Estimates, from a fitted model

Columns: ML-estimated thermal conductivity [W/(m K)]; ML-estimated melting point [kelvin]; ML-estimated bulk modulus B [GPa]; ML-estimated highest phonon frequency [cm⁻¹]
GdHS2O8 (Pbca) is 2.51, 897, 56, 1869
Pr2Ga2HgSe7 is 0.57, 1226, 47.9, 281
Ag₀.₉₁Sb₀.₀₉ is 63, 1019, 91, 150
BeRb₂Se₄Sn is 0.89, 1073, 20.1, 520
HgNa₂K₄S₁₀ is 0.77, 695, 20.7, 461
VLi₁₉B₂Te₃O₂₄ is 2.37, 1226, 74, 1034
As2Pd3Se2 is 9.8, 890, 77, 266
Ba₂CaO₈V₂ (R-3m, no. 166) is 1.95, 1869, 76, 902